A fitted model's guesses for real and hypothetical materials.

monolayer GaTe on VN(100) by ML-r2SCAN+rVV10 => unrelaxed work of separation 0.40 J/m²
CoBi4 in P2_1/c by ML-r2SCAN => predicted band gap 0.00 eV
Mg3Ru6WSe18 in Cc by ML-HSE06 => predicted band gap 1.04 eV
interface of Ga0.5625In0.4375As with Ga0.75Al0.25As on InAs(001) by ML-HSE06 + spin-orbit coupling (remark: this method failed a lab check) => hole barrier from the first layer into the second -0.02 eV
film of Ta (110) on calcite-structured CaCO3 (10−14) by ML-r2SCAN+rVV10 with HSE06 band edges => electron barrier 2.81 eV
SrGeSe2 in Pmn2_1, neutral Se vacancy, Se-rich by ML-r2SCAN+rVV10 => formation energy 2.86 eV
LaYIr2B2N2 in P4mm by ML-r2SCAN => formation energy -1.24 eV per atom
Hf3ZrIn6Ga6Ge5 in P4/mmm by ML-r2SCAN => bulk modulus 80 GPa
Y3NbO in Pm-3m by ML-r2SCAN => bulk modulus 84 GPa
AlZn5InSeS6 in Pmm2 by ML-r2SCAN => electronic permittivity 5.93
La2NpGe2N2 in I4/m by ML-r2SCAN => shear modulus 47.4 GPa
SrBi2Ta2O9 in Cmc2_1, vanadium atom occupying a Ta lattice site by ML-r2SCAN with HSE06 band edges (remark: further charges may be stable) => transition level above valence band (0/-1) 2.37 eV
CsCl in Pm-3m, at 300 K by ML-r2SCAN+rVV10 => isotopically pure lattice thermal conductivity 1.55 W/(m K)
SrSiO3 in Pm-3m, P on Si's site by an ML model of the study of a defect (r2SCAN, against HSE06's band edges, with one trapped carrier's self-interaction removed) (remark: further charges may be stable) => defect's formation energy in mid-gap, under the growth that favours it 1.53 eV
SrF2 (111) (Fm-3m)/CsAgO (110) (I4/m) junction by ML-r2SCAN+rVV10 with HSE06 band edges => valence offset (film less substrate) -4.52 eV
FeReN3 in P-4m2 by ML-r2SCAN+U => bulk modulus 81 GPa
GaN/Si0.7As0.3O2.15 interface by ML-r2SCAN with hybrid band edges (remark: a learned potential made the glass; this method failed a lab check) => electron barrier 2.84 eV
amorphous Ga91Ti9 oxynitride with 20% N by ML-r2SCAN (remark: a learned potential made the glass) => formation energy -1.98 eV/atom
CaCu2S2 in P-3m1, Ge on Cu's site by ML-r2SCAN with HSE06 band edges (remark: further charges may be stable) => transition level above valence band (+1/0) 1.61 eV
BiZn3O3F5 in P2_1/m by ML-DD-r2SCANH with spin-orbit coupling => predicted band gap 2.89 eV
BaZn2(PO4)2 in P2_1/c, Sr atom occupying a Ba lattice site by ML-DD-RSH-CAM (remark: further charges may be stable) => transition level above valence band (+1/0) 2.05 eV
C24H20AlCr10S2 in P-1 by ML-r2SCAN+rVV10 => electron effective mass 5.8 electron masses
Zr7Se12 in P3m1 by ML-r2SCAN => shear modulus 21.4 GPa
Mn3Re2O10 in R-3m by ML-r2SCAN+rVV10 => electron effective mass 3.9 electron masses
1L-WSe2/Si0.7Nb0.3O1.84N0.2 interface by ML-r2SCAN with hybrid band edges (remark: a learned potential made the glass; this method failed a lab check) => electron barrier 0.42 eV
Y4Pd15Au5 in P-62m by ML-r2SCAN => formation energy -0.62 eV per atom
Pr2Hf12P7 in P-6, Hf and Pr on each other's sites, charge: 0 by ML-r2SCAN => energy to exchange two nearby atoms 1.48 eV
Rb2TiO3 in Cmcm, O vacancy by ML-DD-RSH-CAM (remark: further charges may be stable) => transition level above valence band (+1/0) 5.04 eV
ZnNi2TeO6 in P2_1/c by ML-r2SCAN+U (remark: without LO-TO splitting) => highest zone-center phonon 730 cm⁻¹
Pr6MoO12 in R-3, (01-15) face by ML-r2SCAN+rVV10 => surface energy 1.02 J/m²
FeP2 (010) (Pnnm)/Si3Ge (112) (P-4m2) [diamond structure (110)] junction by ML-r2SCAN+rVV10 with HSE06 band edges => valence offset (film less substrate) -1.04 eV
monolayer MoSe2 on CoSi2(110) by ML-r2SCAN+rVV10 => unrelaxed work of separation 0.66 J/m²